All results below come from a machine-learned surrogate that estimates what the named method would give; none is a calculation or measurement. Some random noise has been added.

The table lists the surrogate HSE06 association energy (energy released on pairing, with all species neutral) for a single Ti atom replacing Mo and the Si-on-S substitution in adjacent positions in the bulk 2H-MoS2 lattice as 0.1 eV.
For Au(111) in contact with Si-ended X1 oxyorthosilicate-type La2SiO5(010) across an interface containing 11.3 atoms/nm² of H (remark: this method failed a lab check: a work of adhesion's change between two substrates), the surrogate r2SCAN+rVV10 relaxed work of separation is about 0.3 J/m2.
[surrogate HSE06] The neutral-pair binding energy (positive when the pair is more stable than its separate neutral parts) for a vacant Al site adjacent to Ta substituting for Al in θ-Al2O3 is 6.4 eV.
Surrogate HSE06 puts the binding energy of the added interstitial for the complex formed when an interstitial Zn atom joins the As3V complex in silicon (remark: all defects neutral) at 4.37 eV.
We report the surrogate r2SCAN relaxed work of separation for the interface between NiAl(110) and HfSi2(101) (C49 structure) containing 0.58 ML of Mn (remark: not checked against measurements) as about 3.5 J/m².
Entry for the defect formed when the As monovacancy captures an extra Ag atom between lattice sites in AlAs (remark: all defects neutral): surrogate HSE06 defect-pair binding energy = 2.8 eV.
